Q: What does ML-r²SCAN give for Al2O3 with a largely disordered Sc3Si overlayer (remark: a learned potential made the glass)?
A: The unrelaxed work of adhesion is 4.25 J/m2.

Q: What does ML-r²SCAN give for HfSiO4 with a largely disordered Sr overlayer (remark: a learned potential made the glass)?
A: The unrelaxed work of adhesion is 2.89 J/m2.

Q: What does ML-r²SCAN give for crystalline V3AlN4 on amorphous Al2O3 (remark: a learned potential made the glass)?
A: The unrelaxed work of adhesion is 1.42 J/m2.

Task: estimate the ML-r²SCAN result for ZrO2 with a Ru3Pd overlayer, with 4.5 interfacial O atoms per nm² (remark: a learned potential made the glass).
Answer: unrelaxed work of adhesion 2.23 J/m2

Q: What does ML-r²SCAN give for HfO2 with an AlV overlayer (remark: a learned potential made the glass)?
A: The unrelaxed work of adhesion is 2.05 J/m2.

Task: estimate the ML-r²SCAN result for HfO2 with an Au3Pd overlayer (remark: a learned potential made the glass).
Answer: unrelaxed work of adhesion 0.68 J/m2

Q: What does ML-r²SCAN give for Al2O3 with a largely disordered Cu3Ba overlayer (remark: a learned potential made the glass)?
A: The unrelaxed work of adhesion is 2.16 J/m2.

Q: What does ML-r²SCAN give for ZrO2 with a crystalline Pt3Al overlayer (remark: a learned potential made the glass)?
A: The unrelaxed work of adhesion is 1.94 J/m2.